Estimates for ideal, clean interfaces

| Crystal | Method | Remark | Interfacial work of separation [J m-2] |
|---|---|---|---|
| rhombohedral RbLaO2(10-14) on a zinc-blende BN(110) substrate | ML-r2SCAN+rVV10 | - | 0.73 |
| cubic LaTe(100) on a cubic ScPt(110) substrate | ML-r2SCAN+rVV10 | - | 1.14 |
| cubic Ta3Al2C(110) on a rhombohedral BaTiO3(11-20) substrate | ML-r2SCAN+rVV10 | this method failed a lab check: work of separation | 2.3 |
| MgCu2-type ScNi2(100) on a face-centered cubic Au(100) substrate | ML-r2SCAN+rVV10 | - | 3.36 |
| hexagonal Nb5N6(10-12) on a hexagonal TiSe(10-10) substrate | ML-r2SCAN+rVV10 | - | 1.29 |
| Pnnm NiSb2(101) on Fm-3m Au(100) | ML-r2SCAN+rVV10 | - | 1.77 |
| MgCu2-type HfMo2(110) on a cubic MnS(100) substrate | ML-r2SCAN+rVV10 | this method failed a lab check: work of separation | 2.46 |
| FeSi-type PdGa(111) on a tetragonal YB4(100) substrate | ML-r2SCAN+rVV10 | - | 2.94 |
| tetragonal Ca2ZnN2(001) on a cubic YN(100) substrate | ML-r2SCAN+rVV10 | - | 2.23 |
| P42/mnm ZnF2(110) on Fd-3m Ag2MoO4(110) | ML-r2SCAN+rVV10 | - | 0.67 |
| I4/mmm Ba2ZnN2(101) on R-3m RbTmS2(0001) | ML-r2SCAN+rVV10 | - | 0.97 |
| body-centered cubic Ta(110) on a trigonal HfSe2(0001) substrate | ML-r2SCAN+rVV10 | this method failed a lab check: work of separation | 1.52 |
| Pnnm CuSe2(010) on P-3m1 AgScSe2(0001) | ML-r2SCAN+rVV10 | this method failed a lab check: work of separation | 0.75 |
| Ru(0001) in contact with HfSi2(111) | ML-r2SCAN+rVV10 | this method has passed no lab check, and failed one on pairs that react | 4.78 |
| tetragonal CoSn2(100) on a cubic ZrN(100) substrate | ML-r2SCAN+rVV10 | - | 1.53 |
| cubic HfRu(110) on a stannite-type Cu2CdSnTe4(001) substrate | ML-r2SCAN+rVV10 | this method failed a lab check: work of separation | 2.1 |